{"formula": "P63/mmc Nb2AlC(0001) on P4/mmm TiAl(101)", "xc": "ML-r2SCAN+rVV10", "remark": "this method failed a lab check", "work of separation per unit area [J/m2]": 4.6}
{"formula": "ZrTe₃(001) [P2₁/m]/GaN(112̄0) [P6₃mc] stack", "xc": "ML-r2SCAN+rVV10", "remark": "this method failed a lab check", "work of separation per unit area [J/m2]": 0.5}
{"formula": "Al₂O₃(100) [C2/m]/Si(100) [Fd3̄m] stack, lattice match 2", "xc": "ML-r2SCAN+rVV10", "remark": "this method failed a lab check", "work of separation per unit area [J/m2]": 0.5}
{"formula": "Zr(101̄0) [P6₃/mmc]/ZnSnP₂(110) [I4̄2d] stack", "xc": "ML-r2SCAN+rVV10", "remark": "this method failed a lab check", "work of separation per unit area [J/m2]": 3.3}
{"formula": "Fm-3m CaS(100) on P21/c ZrO2(110)", "xc": "ML-r2SCAN+rVV10", "remark": "this method failed a lab check", "work of separation per unit area [J/m2]": 0.9}
{"formula": "CdTe(110) [F4̄3m]/MgGeAs₂(001) [I4̄2d] stack", "xc": "ML-r2SCAN+rVV10", "remark": "this method failed a lab check", "work of separation per unit area [J/m2]": 0.7}
{"formula": "PbS(100) [Fm3̄m]/BaTe(100) [Fm3̄m] stack", "xc": "ML-r2SCAN+rVV10", "remark": "this method failed a lab check", "work of separation per unit area [J/m2]": 0.5}
{"formula": "P-4m2 CdZnTe2(001) [zincblende (100)] on F-43m InAs(110)", "xc": "ML-r2SCAN+rVV10", "remark": "this method failed a lab check", "work of separation per unit area [J/m2]": 0.5}
{"formula": "NiAl(110) [Pm3̄m]/TiSi₂(001) [Fddd] stack", "xc": "ML-r2SCAN+rVV10", "remark": "this method failed a lab check", "work of separation per unit area [J/m2]": 3.3}
{"formula": "BaF₂(111) [Fm3̄m]/Fe(110) [Im3̄m] stack", "xc": "ML-r2SCAN+rVV10", "remark": "this method failed a lab check", "work of separation per unit area [J/m2]": 0.9}
{"formula": "IrO₂(110) [P4₂/mnm]/B₆As(011̄2) [R3̄m] stack", "xc": "ML-r2SCAN+rVV10", "remark": "this method failed a lab check", "work of separation per unit area [J/m2]": 3.5}
{"formula": "Pd(100) [Fm3̄m]/ZrSiO₄(100) [I4₁/amd] stack", "xc": "ML-r2SCAN+rVV10", "remark": "this method failed a lab check", "work of separation per unit area [J/m2]": 1.1}
{"formula": "I4/mcm TiSb2(101) on P63/mmc MoTe2(0001)", "xc": "ML-r2SCAN+rVV10", "remark": "this method failed a lab check", "work of separation per unit area [J/m2]": 0.4}
{"formula": "BaSb₂O₆(112̄0) [P3̄1m]/Ca₃BN₃(110) [P4/mmm] stack", "xc": "ML-r2SCAN+rVV10", "remark": "this method failed a lab check", "work of separation per unit area [J/m2]": 1.7}
{"formula": "AgInO₂(011̄2) [R3̄m]/InSe(0001) [P6₃/mmc] stack", "xc": "ML-r2SCAN+rVV10", "remark": "this method failed a lab check", "work of separation per unit area [J/m2]": 0.4}
{"formula": "CsPbCl₃(110) [Pm3̄m]/Si(111) [Fd3̄m] stack", "xc": "ML-r2SCAN+rVV10", "remark": "this method failed a lab check", "work of separation per unit area [J/m2]": 1.1}